Machine-learning estimates, not calculations

crystal & space group & case & theory & remark & result \\
\hline
Al2O3 & R-3c & Fe migration by the interstitial mechanism, corundum, charge +1 & ML-r2SCAN & - & migration enthalpy 2.74 eV \\
wurtzite GaN & - & Ca on Ga's site next to interstitial Co & surrogate HSE06 & - & binding energy of the pair in charge state 0 0.81 eV \\
wurtzite ZnO & - & Si interstitial with charge 0 & ML-estimated HSE06 & - & hopping barrier for long-range diffusion 1.01 eV \\
HfZrO4 & Pc & Y on the Hf site beside Ag substituting for Hf, an ordered alloy & ML-estimated HSE06 & - & pair binding energy (Ag_Hf(0) + Y_Hf(0) → Ag_Hf–Y_Hf(0)) 0.79 eV \\
3C-SiC & F-43m & nearest-neighbour pair of O at an interstitial site and B substituting for Si & ML-HSE06 & - & binding energy for E_F pinned at the valence band's top 1.88 eV \\
zinc-blende SiGe & F-43m & Ga on Si's site next to Se on Ge's site, an ordered alloy & ML-HSE06 & - & charge-neutral pair binding energy 1.62 eV \\
2H-WS2 & P63/mmc & nearest-neighbour pair of the W vacancy and substitutional Sn on the W site & ML-estimated HSE06 & shallow levels aren't counted & transition level for -2/-3 relative to the VBM 1.22 eV \\
rutile TiO2 & - & In at a site normally held by Ti and one Fe atom in an interstitial position on neighbouring sites & estimated HSE06 & shallow levels aren't counted & location of ε(+1/0) above the valence band edge 1.97 eV \\
tetragonal rutile SnO2 & - & interstitial C next to interstitial Cr & estimated HSE06 & - & equilibrium binding energy at the conduction band's bottom 1.77 eV \\
wurtzite AlN & - & complex of substitutional Ca on the Al sublattice and a N interstitial & surrogate HSE06 & - & binding energy (positive if they attract) (Fermi level at the conduction band's bottom) -0.8 eV \\
InP & F-43m & vanadium migration by the interstitial mechanism, zinc-blende, charge +2 & ML-predicted r²SCAN & - & migration barrier 1.36 eV \\
β-Si$_3$N$_4$ & No. 176 & interstitial vanadium diffusion, triply positive & estimated HSE06 & - & migration barrier 0.76 eV \\
monoclinic HfO2 & - & nearest-neighbor pair of a Re_Hf substitution and substitutional In on the Hf sublattice & ML-estimated HSE06 & shallow levels aren't counted & ε(-1/-2) measured down from the conduction band edge 0.64 eV \\
low quartz (SiO2) & - & Na at an interstitial site and F occupying one O site on neighbouring sites & ML-HSE06 & - & energy released by the reaction F_O(+1) + Na_i(+1) → F_O–Na_i(+2) -1.07 eV \\
ZnSe & - & Be_i with charge +2, zinc-blende & ML-estimated r2SCAN & - & hopping barrier for long-range diffusion 0.61 eV \\
β-Ga2O3 & C2/m & nearest-neighbour pair of a single Mo atom replacing Ga and the Ga_i defect & estimated HSE06 & - & complex binding energy for total charge +5 -1.68 eV \\
rhombohedral LaAlO3 & R-3c & nearest-neighbour configuration of the N interstitial and the Sn_La substitutional defect & ML-estimated HSE06 & - & energy gain upon Sn_La(+1) + N_i(+1) → Sn_La–N_i(+2) 0.65 eV \\
cubic BN & - & Sr on B's site next to interstitial H & ML-predicted HSE06 & shallow levels aren't counted & energy of the 0/-2 transition above the valence band top 5.27 eV \\
Ir & Fm-3m & F interstitial, fcc & estimated r2SCAN & - & energy barrier for diffusion (excluding formation) 1.13 eV \\
zircon, ZrSiO4 & - & Sc-on-Si substitution next to one Ca atom in place of a host Si atom & ML-HSE06 & shallow levels aren't counted & -2/-3 level, VBM-referenced 2.27 eV \\
monoclinic ZrO2 & - & interstitial Mn immediately neighbouring the Ba_Zr substitutional defect & ML-predicted HSE06 & - & energy released by the reaction Ba_Zr(-2) + Mn_i(+3) → Ba_Zr–Mn_i(+1) 1.79 eV \\
antiferrodistortive SrTiO3 & - & complex of beryllium replacing a strontium atom and a germanium atom occupying a strontium site & surrogate HSE06 & - & pair binding energy at total charge +4 0.36 eV \\
hafnon (HfSiO4) & - & P_Si-W_Si pair & ML-predicted HSE06 & shallow levels aren't counted & thermodynamic charge transition level (+3/+2) from the valence band 3.18 eV \\
zinc-blende ZnS & - & Al_Zn-La_Zn pair & ML-predicted HSE06 & - & binding energy associated with Al_Zn(+1) + La_Zn(+1) + 2 e⁻ → Al_Zn–La_Zn(0) -0.2 eV \\
Sc2O3 & - & +3 state of interstitially diffusing Mn, bixbyite & estimated r2SCAN & - & activation energy for migration 1.17 eV \\
silicon & - & one Na atom in an interstitial position as a nearest neighbour of Sb at a site normally held by Si & ML-HSE06 & - & stabilization energy of the pair in Sb_Si(+1) + Na_i(+1) → Sb_Si–Na_i(+2) -0.39 eV \\
GeO2 & P42/mnm & N(i)^+3, rutile & ML-predicted r2SCAN & - & migration enthalpy 1.47 eV \\
C & Fd-3m & complex of substitutional Ga on the C site and C at an interstitial site at nearest-neighbour separation & ML-estimated HSE06 & - & pair binding energy at total charge 0 2.84 eV \\
crystalline InGaZnO4, with Ga and Zn ordered in rows & - & nearest-neighbour pair of Ag substituting for Ga and an interstitial Li atom & estimated HSE06 & - & binding energy of the -1 complex 1.16 eV \\
Ni & - & Bi_Ni + V_Ni complex, fcc & surrogate r2SCAN & - & long-range migration barrier 1.42 eV \\
zinc-blende GaAs & - & Ta in interstitial configuration, q = +2 & ML-predicted r2SCAN & - & long-range migration barrier 1.9 eV \\
bixbyite In2O3 & - & W on In's site next to interstitial K & surrogate HSE06 & - & binding energy of the pair in charge state +4 -1.01 eV \\